A fitted model's guesses for possibly hypothetical materials

ML-r²SCAN+rVV10 predicts that the LuS (100)/SnO2 (100) interface, fit 2 has an interface dipole of -3.26 eV.
ML-r2SCAN meta-GGA predicts that tetragonal Mg2MoGa [I4/mmm] has a largest principal value of ωp of 4.42 eV.
ML-r²SCAN+rVV10 predicts that orthorhombic K3SbP2S17 [Pbam] has an E_ZPE of 43.5 meV/atom.
ML-HSE06 hybrid DFT predicts that a neutral Te vacancy in Cu2InCoTe4 [I-4] has a total magnetic moment difference (cell with one vacancy minus perfect cell) of 0.008 Bohr magnetons.
ML-r²SCAN+rVV10 shifted to the HSE06 gap predicts that monoclinic KC4O3SF9 [P21/c] has a birefringence in the long-wavelength limit of 0.044.
ML-r2SCAN meta-GGA gives orthorhombic barium metatantalate [Pbam] an electron polaron mass of 2.61 m_0.
ML-DD-r²SCANH with spin-orbit coupling gives orthorhombic lanthanum lutetium oxide [Pnma] an Eg^dir − Eg (DD-r2SCANH) of 0.014 eV.
ML-r2SCAN meta-GGA gives tetragonal ScDy8 [I4/mmm] a hyperbolic spectral bandwidth Δ(ħω) of 0.000 eV.
ML-r²SCAN+rVV10 with HSE06 band edges predicts that a RuAl (100)/CdSnP2 (110) Schottky contact, fit 2 (remark: this method failed a lab check) has a p-type Schottky barrier of 0.84 eV.
ML-r2SCAN meta-GGA predicts that monoclinic AlTa5S8 [C2/m] has an estimated band gap including spin-orbit coupling of 0.00 eV.
ML-r2SCAN meta-GGA predicts that triclinic Ag6TeSF2 [P1] has a Poisson's ratio of 0.417.
ML-r2SCAN meta-GGA gives Sc2Cu3Pt3 [Pm] a calculated density of 12.0 g cm⁻³.
ML-r2SCAN meta-GGA gives Zr5RuRh4 [P4/mmm] a ρλ product along the least favorable axis of 13.1 ×10⁻¹⁶ Ω m².
ML-r2SCAN meta-GGA predicts that orthorhombic KCa4Os2O9 [Pmmm] has a saturation magnetization of 0.001 T.
ML-r2SCAN meta-GGA gives tetragonal HfCoAu2 [P4/nmm] a density of states at the Fermi energy of 0.367 per eV per atom.
ML-r²SCAN+rVV10 gives monoclinic K2BaZn2Se4 [C2/m] (at 300 K) a median relaxation time of heat-carrying phonons of 4.8 ps.